Machine-learning estimates, not calculations

[surrogate HSE06] sapphire (alumina), tantalum on the aluminum site neighboring yttrium on the aluminum site: binding energy (positive if they attract) (Ta_Al(+1) + Y_Al(0) → Ta_Al–Y_Al(+1)) = 0.27 eV
[surrogate HSE06] β-Ga2O3 (C2/m), C on Ga's site next to Fe on Ga's site: binding energy (positive if they attract) (C_Ga(+1) + Fe_Ga(-1) → C_Ga–Fe_Ga(0)) = 0.74 eV
[estimated HSE06] bixbyite indium oxide, beryllium at an interstitial site neighboring hydrogen at an interstitial site: binding energy (positive if they attract) (Be_i(+2) + H_i(+1) → Be_i–H_i(+3)) = -0.59 eV
[surrogate HSE06] α-quartz germanium dioxide (P3121, No. 152), yttrium on the germanium site neighboring fluorine at an interstitial site: binding energy (positive if they attract) (between neutral defects) = 1.52 eV
[ML-estimated HSE06] A-type lanthanum oxide, carbon on the lanthanum site neighboring fluorine on the oxygen site: binding energy (positive if they attract) (C_La(+3) + F_O(+1) → C_La–F_O(+4)) = 0.17 eV
[ML-HSE06] 3C-silicon carbide, selenium on the silicon site neighboring a vacant carbon site: binding energy (positive if they attract) (Fermi level at mid-gap) = 0.96 eV
[ML-predicted HSE06] silicon, hafnium substitutional neighboring a vanadium substitutional: binding energy (positive if they attract) (Hf_Si(0) + vanadium_Si(+1) → Hf_Si–vanadium_Si(+1)) = 0.46 eV
[ML-HSE06] zinc telluride, aluminum on the zinc site neighboring magnesium on the zinc site: binding energy (positive if they attract) (Al_Zn(+1) + Mg_Zn(0) → Al_Zn–Mg_Zn(+1)) = 0.07 eV
[ML-HSE06] ferroelectric orthorhombic hafnium oxide, carbon on the oxygen site neighboring copper at an interstitial site: binding energy (positive if they attract) (Fermi level at the conduction band's bottom) = 0.31 eV
[surrogate HSE06] alpha-quartz silica, phosphorus on the silicon site neighboring sodium at an interstitial site: binding energy (positive if they attract) (P_Si(+1) + Na_i(+1) → P_Si–Na_i(+2)) = -1.29 eV
[ML-estimated HSE06] IGZO (P2/m, No. 10), oxygen-on-zinc antisite defect neighboring rhenium on the gallium site, long-range-ordered alloy: binding energy (positive if they attract) (Fermi level at the valence band's top) = -2.02 eV
[ML-estimated HSE06] carbon (Fd-3m, No. 227), indium substitutional neighboring lithium at an interstitial site: binding energy (positive if they attract) (In_C(0) + Li_i(+1) → In_C–Li_i(+1)) = 1.54 eV
[estimated HSE06] magnesium oxide, gallium on the oxygen site neighboring tellurium on the oxygen site: binding energy (positive if they attract) (Ga_O(-1) + Te_O(0) → Ga_O–Te_O(-1)) = 0.77 eV
[ML-HSE06] antiferrodistortive strontium titanate, arsenic on the oxygen site neighboring fluorine on the oxygen site: binding energy (positive if they attract) (As_O(+7) + F_O(+1) → As_O–F_O(+8)) = -0.26 eV
[estimated HSE06] CuAu-I ordered GaInAs2, calcium on the gallium site neighboring scandium on the gallium site, long-range-ordered alloy: binding energy (positive if they attract) (between neutral defects) = -0.06 eV
[surrogate HSE06] monoclinic zirconia, vacant oxygen site neighboring fluorine at an interstitial site: binding energy (positive if they attract) (v_O(+2) + F_i(-1) → v_O–F_i(+1)) = 1.62 eV
[ML-predicted HSE06] rutile tin dioxide (P42/mnm, No. 136), aluminum on the tin site neighboring potassium on the tin site: binding energy (positive if they attract) (Al_Sn(-1) + K_Sn(-1) → Al_Sn–K_Sn(-2)) = 0.86 eV
[ML-HSE06] zinc-blende AlAs (F-43m), Sb on Al's site next to Zn on Al's site: binding energy (positive if they attract) (Fermi level at the conduction band's bottom) = 0.09 eV
[surrogate HSE06] zinc oxide, chlorine on the oxygen site neighboring the zinc self-interstitial: binding energy (positive if they attract) (Fermi level at the valence band's top) = -1.07 eV
[estimated HSE06] anatase (titanium dioxide), selenium on the oxygen site neighboring fluorine at an interstitial site: binding energy (positive if they attract) (between neutral defects) = 0.89 eV
[ML-predicted HSE06] HfSiO4 (I41/amd), Se on O's site next to a vacancy of Hf: binding energy (positive if they attract) (Se_O(+2) + v_Hf(0) → Se_O–v_Hf(+2)) = 6.68 eV
[ML-predicted HSE06] rhombohedral lanthanum aluminate (R-3c, No. 167), chlorine on the oxygen site neighboring strontium on the lanthanum site: binding energy (positive if they attract) (Cl_O(+2) + Sr_La(+1) → Cl_O–Sr_La(+3)) = 0.24 eV
[ML-predicted HSE06] indium phosphide, molybdenum on the indium site neighboring chromium at an interstitial site: binding energy (positive if they attract) (Mo_In(+2) + Cr_i(+1) → Mo_In–Cr_i(+3)) = -0.17 eV
[ML-HSE06] wurtzite AlN (P63mc), W on Al's site next to interstitial Na: binding energy (positive if they attract) (W_Al(+1) + Na_i(+1) → W_Al–Na_i(+2)) = -0.29 eV